Estimated by a model fitted to DFT

Crystal  Functional  Remark  Work of separation [J/m²]
I4/mmm Ba4Sb2O(001)/I41/a CaZnF4(001)  estimated r2SCAN+rVV10  -  0.78
P-6m2 WN(10-10)/Pm-3m HoMg(110)  estimated r2SCAN+rVV10  -  3.05
I4/mmm WSi2(001) on R-3c Ni3C(10-14)  estimated r2SCAN+rVV10  -  4.89
Pnma IrGe(001)/R-3m B6O(01-12)  estimated r2SCAN+rVV10  this method failed a lab check: work of separation  3.03
Ibam V6Si5(110)/P63/mmc Zn(10-10)  estimated r2SCAN+rVV10  -  2.75
Pm-3m TiRu(110) on Cmcm SrSn(001)  estimated r2SCAN+rVV10  -  2
P4/mmm MnIr(101)/P6/mmm NbAu2(10-10)  estimated r2SCAN+rVV10  -  4.51
Pmmn RuB2(001)/Fm-3m ScSe(100)  estimated r2SCAN+rVV10  -  2.64